Properties predicted by machine learning for known or invented materials:

ML-r2SCAN+rVV10 with HSE06 band edges run on cubic RbH(100)/trigonal CaSb₂O₆(101̄1) interface finished: VBO (film − the substrate) = 2.80 eV